Surrogate-model predictions

* chalcopyrite CaGeN₂(110) on top of rhombohedral BaTiF₆(01-12): ML-estimated r²SCAN+rVV10 work of interfacial separation 0.8 J/m²
* Fm-3m KF(100) on R-3m B6O(01-12): ML-estimated r²SCAN+rVV10 work of interfacial separation 0.9 J/m²
* cubic Ir(110) on top of hexagonal LiO(10-10): ML-estimated r²SCAN+rVV10 (remark: this method failed a lab check: work of separation) work of interfacial separation 1 J/m²
* P63/mmc Co(10-11) on Pm-3m MgAu(110): ML-estimated r²SCAN+rVV10 work of interfacial separation 2.9 J/m²
* Ca(001) on tetragonal zirconia-structured HfO₂(001): ML-estimated r²SCAN+rVV10 (remark: this method failed a lab check: a work of adhesion's change between two substrates) work of separation (WoS) 1.5 J/m²
* Fm-3m BaSe(100) on R-3m NaInSe2(11-20): ML-estimated r²SCAN+rVV10 work of interfacial separation 0.5 J/m²
* tetragonal CsAgO(110) on top of hexagonal GaN(11-20): ML-estimated r²SCAN+rVV10 work of interfacial separation 0.5 J/m²
* P42/n Nb3Si(100) on Fm-3m Au(100): ML-estimated r²SCAN+rVV10 work of interfacial separation 3.5 J/m²
* hexagonal WN(10-10) on top of spinel ZnRh₂O₄(110): ML-estimated r²SCAN+rVV10 (remark: this method failed a lab check: work of separation) work of interfacial separation 2.1 J/m²
* orthorhombic Ni₂Ge(101) on top of fluorite-type PtIn₂(111): ML-estimated r²SCAN+rVV10 work of interfacial separation 2 J/m²
* γ-Sr₂GeSe₄(010) on top of rhombohedral GeTe(11-20): ML-estimated r²SCAN+rVV10 work of interfacial separation 0.5 J/m²
* tetragonal Y₂BiO₂(103) on top of TiSi₂(111) (Fddd): ML-estimated r²SCAN+rVV10 work of interfacial separation 1.1 J/m²
* monoclinic Ni₃Sn₄(001) on top of rhombohedral Ge₄As₂Te₇(0001): ML-estimated r²SCAN+rVV10 (remark: this method failed a lab check: work of separation) work of interfacial separation 0.8 J/m²
* tetragonal FePt(100) on top of rhombohedral TlSbTe₂(11-20): ML-estimated r²SCAN+rVV10 (remark: this method failed a lab check: work of separation) work of interfacial separation 1.8 J/m²
* bcc K(110) on top of cubic TaN(100): ML-estimated r²SCAN+rVV10 work of interfacial separation 0.5 J/m²
* bcc Mo(110) on top of scheelite-type SrZnF₄(101): ML-estimated r²SCAN+rVV10 (remark: this method failed a lab check: work of separation) work of interfacial separation 1.3 J/m²
* L12 ScRh₃(111) on top of hexagonal PbI₂(0001) [4H polytype]: ML-estimated r²SCAN+rVV10 (remark: this method failed a lab check: work of separation) work of interfacial separation 0.7 J/m²
* Pm-3m NbO(100) on P4/mmm CuAu(101): ML-estimated r²SCAN+rVV10 work of interfacial separation 3.1 J/m²
* Fd-3m Ca2Nb2O7(110) on C2/m SrBi2O4(100): ML-estimated r²SCAN+rVV10 work of interfacial separation 0.5 J/m²
* Pm-3m LaZn(110) on P63/mmc V2AlC(0001): ML-estimated r²SCAN+rVV10 work of interfacial separation 3.1 J/m²
* orthorhombic YGe₃(010) on top of monoclinic Ni₃Sn₄(001): ML-estimated r²SCAN+rVV10 work of interfacial separation 2.2 J/m²
* anti-ThCr2Si2-type Gd₂BiO₂(001) on top of hexagonal MoN(10-10): ML-estimated r²SCAN+rVV10 work of interfacial separation 2.8 J/m²
* Cmcm TiSi2(021) on P63/mmc Sm(0001): ML-estimated r²SCAN+rVV10 work of interfacial separation 2.9 J/m²
* tetragonal Pd₄S(001) on top of fcc Pd(100): ML-estimated r²SCAN+rVV10 work of interfacial separation 3.2 J/m²